Crystal & Symmetry & Functional & Result \\
\hline
ordered Ti₁.₅Zr₁.₅Pt & R32 & ML-r²SCAN & modulus of rigidity 59 GPa \\
LiSiBS₄ & I4̄ & ML-r²SCAN & hole effective mass 1.4 m₀ \\